Estimates from a network trained on simulations for possibly hypothetical materials

Calculations on an interstitial carbon atom (Cᵢ) in GeSi₇O₁₆ [P3₁21] with an ML model of the study of a defect (r2SCAN, against HSE06's band edges) (remark: further charges may be stable) yield a defect formation energy (DFE) with EF at the center of the band gap, under defect-favoring growth conditions of 4.96 eV.
With ML-r2SCAN+rVV10, we obtain for amorphous La₂O₃-Al₂O₃-ZnO-ZrO₂ (molar ratio 68.8:14.7:9.2:7.3) (remark: a learned potential made the glass) a formation energy per atom (E_form) of -3.55 eV atom⁻¹.
Calculations on Y₂PuO₅ [Cmc2₁] with ML-r2SCAN meta-GGA yield a ΔEf of -3.71 eV atom⁻¹.
Calculations on Fᵢ diffusion in BaCdF₄ [Cmc2₁] (ion charge: -1, path: the easiest) with ML-r2SCAN+U on a learned potential's paths yield an E_mig of 0.32 eV.
With ML-r2SCAN meta-GGA, we obtain for C₁₂H₁₃ClN₂OS [P-1] a modulus of rigidity of 4.77 GPa.
Calculations on orthorhombic Cu₂ZnSiS₄(010) on an orthorhombic La₂TiO₅(001) substrate, lattice match 2 with ML-r2SCAN+rVV10 with HSE06 band edges yield a valence band discontinuity ΔEv (positive if higher in Cu₂ZnSiS₄) of 1.54 eV.
Calculations on Mo₄BeC₂ [Cmcm] with ML-r2SCAN meta-GGA yield an estimated Eg of 0.00 eV.
With ML-r2SCAN meta-GGA, we obtain for the (100) surface plane of titanite-type CaAlTaO₅ a valence band maximum below the vacuum level of 6.60 eV.
Calculations on the (0001) surface plane of Th₂CCl₂ [P-3m1] with ML-r2SCAN+D4 yield a surface energy σ of 0.07 J/m2.
With ML-r2SCAN+rVV10, we obtain for amorphous Hf₀.₆La₀.₂₈Al₀.₁₂O₁.₀₈N₀.₄₈ (remark: a learned potential made the glass) a Young's modulus (Y) of 123 GPa.
With ML-r2SCAN meta-GGA, we obtain for Zr₂Pt₂InSb [I-42d] (at T = 300 K) an isotopically pure lattice thermal conductivity of 12.4 W/(m·K).
Calculations on Fe(110)/AlN(11−20) with ML-r2SCAN+rVV10 (remark: this method failed a lab check) yield an interface separation energy of 2.48 J/m2.
Calculations on ZnCdP₂O₆ [P-4] with ML-r2SCAN meta-GGA yield an effective mass of holes of 2.06 m_e.
Calculations on the AlP–GaAs₁₋ₓPₓ (x = 0.875) heterointerface on a (001) GaAs substrate with ML-HSE06+SOC (remark: this method failed a lab check) yield a conduction band discontinuity ΔEc (positive if higher in GaAs₀.₁₂₅P₀.₈₇₅) of 0.40 eV.
Calculations on the (112) surface plane of Mg₂Rh₄Pt₂B [I4/mmm] with ML-DFT-LDA yield a surface energy σ of 2.21 J/m2.
With ML-r2SCAN meta-GGA, we obtain for Ti₄VCo₅ [P4/mmm] a modulus of rigidity of 91 GPa.
Calculations on hafnium titanate [I-4m2] (temperature: 300) with ML-r2SCAN meta-GGA yield a mean κ_lat at 300 K with no phonon–isotope scattering (r2SCAN phonon BTE) of 7.8 W/(m·K).
Calculations on cubic Nb₃Ge(110) on a tetragonal CsAuCl₃(112) substrate with ML-r2SCAN+rVV10 with HSE06 band edges (remark: this method failed a lab check) yield an Ec − EF at the interface of -0.01 eV.
With ML-r2SCAN meta-GGA, we obtain for a stack with a mixed oxide of yttrium (75%) and niobium (25%) between amorphous SiO₂ and amorphous HfO₂ (remark: a learned potential made the glass; this method failed a lab check; the HfO2 is largely crystalline) a threshold-voltage change (ΔVTH) of -0.284 V.
Calculations on K₄Rb₂Fe₃SiGe₂O₁₂ [C2/c] with ML-r2SCAN+U yield a compression modulus of 56 GPa.
Calculations on the β-Al₁.₅In₀.₂₅Ga₀.₂₅O₃–β-(AlₓGa₁₋ₓ)₂O₃ (x = 0.625) heterointerface on a (001) β-Al₀.₂₅In₀.₂₅Ga₁.₅O₃ substrate with an ML model of a dielectric-dependent hybrid+SOC (remark: this method failed a lab check) yield a valence band discontinuity ΔEv (positive if higher in β-Al₁.₅In₀.₂₅Ga₀.₂₅O₃) of -0.09 eV.
Calculations on a neutral carbon vacancy defect (Vac_C) in C₈H₈N₂O₄ [P-62c] (at the C-rich extreme) with ML-r2SCAN meta-GGA yield an energy of formation of 0.36 eV.
Calculations on the (01-15) surface of Tl3Sc4Se8 [R-3m] with ML-r2SCAN+rVV10 yield a surface energy σ of 0.48 J/m2.
With ML-r2SCAN+rVV10, we obtain for Al₃Sc(111)/Sr-terminated SrSnO₃(010) (remark: this method failed a lab check) an interface separation energy of 1.02 J/m2.